# Surrogate-model predictions for known or invented materials (not first-principles results)

formula, space group, theory, birefringence Δn at long wavelengths
NaFeTeO6, P312, ML-r2SCAN+U shifted to the HSE06 gap, 0.34
Al5Ag3BiF21, Imma, ML-r2SCAN shifted to the HSE06 gap + spin-orbit coupling, 0.0091
ScZn2PN4, I-42m, ML-r2SCAN shifted to the HSE06 gap, 0.054
In3GaSb2Se4, P-3m1, ML-r2SCAN+rVV10 shifted to the HSE06 gap, 0.133
SrLi2CaSi14C13, P21, ML-r2SCAN shifted to the HSE06 gap, 0.062
ZnMnSi2O6, P2_1/c, ML-r2SCAN shifted to the HSE06 gap, 0.0254
Ca3FeO4, Pmmm, ML-r2SCAN shifted to the HSE06 gap, 0.032
K4PtO5, I4, ML-r2SCAN shifted to the HSE06 gap, 0.74
CaBCrWO6, C2/m, ML-r2SCAN+U shifted to the HSE06 gap, 0.168
NaPb2AcS4, I4/mmm, ML-r2SCAN+rVV10 shifted to the HSE06 gap, 0.035
BiCoTeO6, P-31c, ML-r2SCAN+U shifted to the HSE06 gap, 0.043
CuRb5Cl6, C2/m, ML-r2SCAN+rVV10 shifted to the HSE06 gap, 0.0039
C2H5N4Br, P2_1, ML-r2SCAN+rVV10 shifted to the HSE06 gap, 0.212
C10H10CdI2N2Se2, C2/c, ML-r2SCAN+rVV10 shifted to the HSE06 gap, 0.30
CuAsF5, P-1, ML-r2SCAN+rVV10 shifted to the HSE06 gap, 0.178
S22H12Cl2N2O, P-1, ML-r2SCAN+rVV10 shifted to the HSE06 gap, 0.233
Rb3Hg2Cl7, I4/mmm, ML-r2SCAN+rVV10 shifted to the HSE06 gap, 0.0074
FrRb3Ag2As2, Pm, ML-r2SCAN+rVV10 shifted to the HSE06 gap, 0.36
Ag6InF12, C2, ML-r2SCAN shifted to the HSE06 gap, 1.04
In3SiF7, Cm, ML-r2SCAN+rVV10 shifted to the HSE06 gap, 0.220
Rb2TlSnI2Cl3, Pmn2_1, ML-r2SCAN+rVV10 shifted to the HSE06 gap, 0.156
Ag2NiCl4, Cmce, ML-r2SCAN shifted to the HSE06 gap, 0.034
KPd2S3, R-3m, ML-r2SCAN+rVV10 shifted to the HSE06 gap, 0.66
TlLiSnBr4, Imma, ML-r2SCAN+rVV10 shifted to the HSE06 gap, 0.053
K2Ti4O9, P2_1/m, ML-r2SCAN+U+rVV10 shifted to the HSE06 gap, 0.104
CdRuCl6, C2/c, ML-r2SCAN+rVV10 shifted to the HSE06 gap, 0.125
K5OBrI2, Immm, ML-r2SCAN+rVV10 shifted to the HSE06 gap, 0.0119
MoO(AsO4), P4/n, ML-r2SCAN+U+rVV10 shifted to the HSE06 gap, 0.108
TiCo2Ge3Pd2O16, P21, ML-r2SCAN shifted to the HSE06 gap, 0.194
Na2MgGe2S6, Cc, ML-r2SCAN shifted to the HSE06 gap, 0.044
Ca3Al2O6, R-3, ML-r2SCAN shifted to the HSE06 gap, 0.0126
AcGe2O8Br, C2/m, ML-r2SCAN shifted to the HSE06 gap, 0.100